## As$_{5}$B$_{4}$Ga(001) slab (#119), from the bulk band edges
ML-DFT-r2SCAN results
ionization potential: 4.68 eV

## Bi$_{2}$O$_{6}$Se(001) slab (#15), from the bulk band edges
ML-DFT-HSE06 results
ionization potential: 6.92 eV

## AsIn$_{8}$S$_{19}$Sc$_{3}$Sn$_{2}$(001) slab (#1), from the bulk band edges
ML-DFT-HSE06 results
ionization potential: 6.43 eV

## C$_{13}$H$_{10}$Cl$_{2}$O$_{3}$(011) slab (#2), from the bulk band edges
ML-DFT-HSE06 results
ionization potential: 6.19 eV

## FO$_{4}$PSn$_{2}$(30$\bar{2}$) slab (#2), from the bulk band edges
ML-r²SCAN+rVV10 results
ionization potential: 6.09 eV

## MgSb2N4 (R-3), (11-20) surface, from the bulk band edges
ML-DFT-HSE06 results
ionization potential: 6.52 eV

## NaNbO$_{4}$(100) slab (#2), from the bulk band edges
ML-DFT-HSE06 results
ionization potential: 6.99 eV

## FH$_{3}$O(100) slab (#62), from the bulk band edges
ML-DFT-HSE06 results
ionization potential: 9.85 eV